Mo3Ga/4H-SiC(0001) stack
functional: ML-r²SCAN with HSE06 band edges
remark: this method failed a lab check
Ec − EF at the interface: 1.1 eV

Ru3W/a-HfSiO4 stack, with 2 interfacial O atoms per nm²
functional: ML-DFT-r2SCAN
remark: a learned potential made the glass
unrelaxed work of adhesion: 1.3 J/m2

β-Al0.75Ga1.25O3/β-Al1.5In0.5O3 on β-In0.25Ga1.75O3(010)
functional: an ML model of a dielectric-dependent hybrid + spin-orbit coupling
remark: this method failed a lab check
band offset VBM(first layer) − VBM(second layer): 0.3 eV

SrPdSi (P-6m2)
functional: ML-DFT-r2SCAN
ρ(300 K): 19 micro-ohm cm

K3RbTe2Cl12 (Cc)
functional: ML-r²SCAN+rVV10
estimated bandgap: 3.1 eV

N8 Ti7 (Cmmm, No. 65), (110) slab
functional: ML-DFT-r2SCAN
specific surface energy: 2.0 J/m2

Ag1 Fe9 Ge4 Rh5 (P2/m, No. 10)
functional: ML-DFT-r2SCAN
bulk modulus B: 182 GPa

Fe1 Ge4 V1 (P-3m1, No. 164)
functional: ML-DFT-r2SCAN
estimated bandgap: 0.0 eV

amorphous Si33.7Sc4.2O39.1N23
functional: ML-DFT-r2SCAN
remark: a learned potential made the glass
formation energy per atom (ΔEf): -2.2 eV per atom

Er1 Fe2 Ge2 (I4/mmm, No. 139), (101) slab
functional: ML-DFT-r2SCAN
E_vac − EF: 3.5 eV

manganese metal (Mn) (Cm, No. 8)
functional: ML-DFT-r2SCAN
estimated bandgap: 0.0 eV

Ba5Sn3P13 (R3m)
functional: ML-DFT-HSE06
estimated bandgap: 0.0 eV

yttrium thiophosphate (YPS4) (I41/acd, No. 142)
functional: ML-DFT-r2SCAN
high-frequency relative permittivity: 5.5

largely disordered Al3Ir/a-Al2O3 stack
functional: ML-DFT-r2SCAN
remark: a learned potential made the glass
unrelaxed work of adhesion: 2.3 J/m2

CsCu6 (P-3m1), (0001) surface
functional: ML-r²SCAN+rVV10
E_vac − EF: 2.0 eV

Ba1 Bi6 Rb6 Se19 U3 (C2/m, No. 12), (010) slab
functional: ML-DFT-r2SCAN
specific surface energy: 0.3 J/m2

Ba1 La5 S6 (C2/m, No. 12)
functional: ML-r²SCAN+rVV10
modulus of rigidity (G): 40 GPa

Cs1 F2 H4 N1 (Pnma, No. 62), Ba-for-Cs substitution
functional: ML-DFT-HSE06
remark: further charges may be stable
(+/0) defect level above the top of the valence band: 7.7 eV

crystalline AlW/a-Al2O3 stack
functional: ML-DFT-r2SCAN
remark: a learned potential made the glass; this method failed a lab check
effective metal work function: 3.9 eV

Re(0001) on Nb-ended Nb2AlC(0001)
functional: ML-r²SCAN+rVV10
remark: this method failed a lab check
work of interfacial separation per unit area: 5.6 J/m2

bilayer CdIn2S4 (group 186)
functional: ML-r²SCAN+rVV10
remark: this method failed a lab check
separation work: 0.43 J/m2

Al0.3125Ga0.6875As0.75Sb0.25/Al0.9375Ga0.0625P on InP(001)
functional: ML-HSE06 + spin-orbit coupling
remark: this method failed a lab check
band offset VBM(first layer) − VBM(second layer): 0.8 eV

Bi5 Hf1 Ni3 (P63/mcm, No. 193), Hf and Ni on each other's sites, charge: 0
functional: ML-r²SCAN+rVV10
E_f (close antisite pair): 2.1 eV

PdCoO2(01-12)/BaZrO3(100) interface
functional: ML-r²SCAN+rVV10 with HSE06 band edges
remark: this method failed a lab check
Ec − EF at the interface: 2.2 eV